Crystal; Space group; Method; Interband ε2 (1.25 eV)
orthorhombic Ca₂MgNi₂; No. 65; ML-DFT (r2SCAN); 20
cubic Sr₃Al₂Ga₇Ni₃Pt₉; No. 225; ML-DFT (r2SCAN); 27
orthorhombic Zr₈CuAg₂Pt₃; No. 42; ML-DFT (r2SCAN); 35
Rh2PtSn4; R-3m; ML-DFT (r2SCAN); 20
LaMg2Au2Ga2; R-3m; ML-DFT (r2SCAN); 18
tetragonal GeIrPdAl₂; No. 129; ML-DFT (r2SCAN); 24
trigonal Ir₂Sn₃; No. 164; ML-DFT (r2SCAN); 18
rhombohedral SrIr₂Sn; No. 166; ML-DFT (r2SCAN); 26
tetragonal Tb₂SnBiPt₂; No. 99; ML-DFT (r2SCAN); 16
orthorhombic SrNi₄As₂; No. 65; ML-DFT (r2SCAN); 21
rhombohedral ZrSiSe; No. 167; ML-DFT (r2SCAN); 10
rhombohedral Mg₄Zn₄Mo₆PtRh; No. 160; ML-DFT (r2SCAN); 37